Surrogate-model predictions for known or invented materials (not first-principles results)

ML-r2SCAN run on AlF3 (#167) finished: high-frequency dielectric constant = 1.94
ML-HSE06 run on Sr2Sc3InP4S4 (#2) finished: high-frequency dielectric constant = 7.92
ML-HSE06 run on Mg2SiS4 (#62) finished: high-frequency dielectric constant = 4.60
ML-r2SCAN run on Pb3MoO6 (R-3) finished: high-frequency dielectric constant = 6.23
ML-HSE06 run on Na3Tl2Ga6AgTe12 (#99) finished: high-frequency dielectric constant = 8.2
ML-r2SCAN run on C12H30N2O14 (#2) finished: high-frequency dielectric constant = 2.34
ML-r2SCAN run on Na4NH (#88) finished: high-frequency dielectric constant = 4.24
ML-HSE06, on the structure from r2SCAN+U+rVV10 run on NaCoO2 (#194) finished: high-frequency dielectric constant = 4.60